Estimated by a model fitted to DFT

[estimated r²SCAN+rVV10] rhombohedral LiPb(01-12) on top of SiO2(100) (I-42d) (remark: this method failed a lab check: work of separation): work of separation = 1.83 J m-2
[estimated r²SCAN+rVV10] tetragonal Ta2Si(112) on top of tetragonal Ta3B2(110): work of separation = 5.01 J m-2
[estimated r²SCAN+rVV10] Fm-3m Cu(100) on Pm-3m ThTe(111): work of separation = 2.38 J m-2
[estimated r²SCAN+rVV10] hexagonal ScB2(10-11) on top of cubic Cu3TaS4(110) (remark: this method failed a lab check: work of separation): work of separation = 1.53 J m-2
[estimated r²SCAN+rVV10] orthorhombic Ta5B6(010) on top of tetragonal Sn(110): work of separation = 2.71 J m-2
[estimated r²SCAN+rVV10] cubic LaB6(111) on top of CsCl-type NdZn(111): work of separation = 2.18 J m-2
[estimated r²SCAN+rVV10] cubic PrB6(111) on top of rhombohedral Ti8C5(0001): work of separation = 3.95 J m-2
[estimated r²SCAN+rVV10] cubic Si(111) on top of PbFCl-type CaHBr(001): work of separation = 0.3 J m-2
[estimated r²SCAN+rVV10] cubic FeNi3(111) on top of fcc Pt(111): work of separation = 4.47 J m-2
[estimated r²SCAN+rVV10] hexagonal Mo2GaC(0001) on top of hexagonal Zr5Si3(10-10): work of separation = 5.01 J m-2
[estimated r²SCAN+rVV10] Ga(010) on Al2O3(11−20) (corundum structure) (remark: this method failed a lab check: a work of adhesion's change between two substrates): work of separation = 0.95 J m-2
[estimated r²SCAN+rVV10] trigonal SiTe2(0001) on top of tetragonal Nb4O5(201): work of separation = 1.5 J m-2
[estimated r²SCAN+rVV10] α-MoB(001) on top of fcc Pt(100): work of separation = 4.79 J m-2
[estimated r²SCAN+rVV10] pyrite-type CuS2(100) on top of cubic ZrOS(100) (remark: this method failed a lab check: work of separation): work of separation = 1.11 J m-2
[estimated r²SCAN+rVV10] Ce(001) on MoB2(01−12) (rhombohedral MoB2 structure) (remark: this method has passed no lab check, and failed one on pairs that react): work of separation = 3.51 J m-2
[estimated r²SCAN+rVV10] Pnma Cr3C(010) on Pnma Cs2S(101) (remark: this method failed a lab check: work of separation): work of separation = 1 J m-2
[estimated r²SCAN+rVV10] β-Mo2N(001) on top of cubic CsCl(110) (remark: this method failed a lab check: work of separation): work of separation = 0.55 J m-2
[estimated r²SCAN+rVV10] Pna21 LiB3O5(100) on R32 Ga7Te10(01-12): work of separation = 0.6 J m-2
[estimated r²SCAN+rVV10] cubic Ge(111) on top of cubic ZnSe(111)B: work of separation = 0.95 J m-2
[estimated r²SCAN+rVV10] tetragonal CuInSe2(110) on top of cation-ordered rock-salt Li3NbO4(110): work of separation = 0.63 J m-2
[estimated r²SCAN+rVV10] B2 HoRh(111) on top of cubic TiRu(111): work of separation = 4.05 J m-2
[estimated r²SCAN+rVV10] P-3m1 ZrTe2(0001) on P-3m1 Ta2C(10-10): work of separation = 1.89 J m-2
[estimated r²SCAN+rVV10] I4/mmm Y2BiO2(103) on P6/mmm TaB2(10-12): work of separation = 2.01 J m-2
[estimated r²SCAN+rVV10] Cr(110) in contact with SnO2(101) (remark: this method failed a lab check: a work of adhesion's change between two substrates): work of separation = 3.74 J m-2
[estimated r²SCAN+rVV10] cubic Co2MnSi(211) on top of orthorhombic ZrSi(010): work of separation = 3.37 J m-2
[estimated r²SCAN+rVV10] B2 HoRh(111) on top of monoclinic MoO2(10-1): work of separation = 2.4 J m-2
[estimated r²SCAN+rVV10] cubic CuI(110) on top of cubic NaBr(100): work of separation = 0.21 J m-2
[estimated r²SCAN+rVV10] tetragonal Ni3P(100) on top of rhombohedral GeTe(11-20) (remark: this method failed a lab check: work of separation): work of separation = 1.92 J m-2
[estimated r²SCAN+rVV10] trigonal PtSe2(0001) on top of rhombohedral Sb(01-15): work of separation = 0.28 J m-2
[estimated r²SCAN+rVV10] hexagonal Hf(0001) on top of tetragonal CuInSe2(110) (remark: this method failed a lab check: work of separation): work of separation = 2.49 J m-2
[estimated r²SCAN+rVV10] cubic ZrIr3(100) on top of fcc Ag(110): work of separation = 3.31 J m-2
[estimated r²SCAN+rVV10] fcc Pt(100) on top of cubic ZrRu(111): work of separation = 4.87 J m-2